Surrogate-model predictions

a GaN(100) (F4̄3m)/MgTa₂O₆(100) (P4₂/mnm) stack was studied in surrogate r2SCAN+rVV10, where its work of separation W_sep equals 3.26 J/m².
P4/mmm FeNi(001) on F-43m GaAs(100) was studied in surrogate r2SCAN+rVV10 (remark: this method failed a lab check: work of separation), where its work of separation W_sep equals 2.47 J/m².
Within surrogate r2SCAN+rVV10, a NdMg₂(100) (Fd3̄m)/KGa₃(112) (I4̄m2) stack (remark: this method failed a lab check: work of separation) is found to have a work of separation W_sep of 1.87 J/m².
Within surrogate r2SCAN+rVV10, a ScAl₃(110) (Pm3̄m)/CaCrO₄(101) (I4₁/amd) stack (remark: this method failed a lab check: work of separation) is found to have a work of separation W_sep of 2.14 J/m².
a V₃Sb(110) (Pm3̄n)/MgNb₂O₆(010) (Pbcn) stack was studied in surrogate r2SCAN+rVV10 (remark: this method failed a lab check: work of separation), where its work of separation W_sep equals 2.95 J/m².
Cmcm VB(010) on R-3c Ni3C(01-12) was studied in surrogate r2SCAN+rVV10, where its work of separation W_sep equals 5.18 J/m².
Pm-3m Pd3Sn(111) on P63/mmc Ti(0001) was studied in surrogate r2SCAN+rVV10, where its work of separation W_sep equals 4.53 J/m².
Within surrogate r2SCAN+rVV10, Pm-3m TbHg(110) on I-42d CuGaTe2(110) (remark: this method failed a lab check: work of separation) is found to have a work of separation W_sep of 1.51 J/m².
Within surrogate r2SCAN+rVV10, a Ti₃B₄(001) (Immm)/PrPt₂(110) (Fd3̄m) stack is found to have a work of separation W_sep of 3.45 J/m².
a BiFeO₃(112̄0) (R3c)/HfGeTe₄(010) (Cmc2₁) stack was studied in surrogate r2SCAN+rVV10, where its work of separation W_sep equals 0.43 J/m².
Y(0001) on Ta-ended Ta2N(10−11) (ε-Fe2N structure) was studied in surrogate r2SCAN+rVV10 (remark: this method has passed no lab check, and failed one on pairs that react), where its work of separation W_sep equals 3.55 J/m².
Within surrogate r2SCAN+rVV10, a LaPb₃(100) (Pm3̄m)/Pb(100) (Fm3̄m) stack is found to have a work of separation W_sep of 1.28 J/m².
a Ti₂InN(0001) (P6₃/mmc)/CaCd₂P₂(0001) (P3̄m1) stack was studied in surrogate r2SCAN+rVV10 (remark: this method failed a lab check: work of separation), where its work of separation W_sep equals 2.4 J/m².
a ThGe(100) (Fm3̄m)/ThCl₄(001) (I4₁/amd) stack was studied in surrogate r2SCAN+rVV10 (remark: this method failed a lab check: work of separation), where its work of separation W_sep equals 0.63 J/m².
Within surrogate r2SCAN+rVV10, a Nb₄N₅(001) (I4/m)/RbCl(110) (Fm3̄m) stack (remark: this method failed a lab check: work of separation) is found to have a work of separation W_sep of 0.58 J/m².
Within surrogate r2SCAN+rVV10, a BiTi₈O₇(010) (Cmmm)/AlTi₄N₃(0001) (P6₃/mmc) stack is found to have a work of separation W_sep of 3.35 J/m².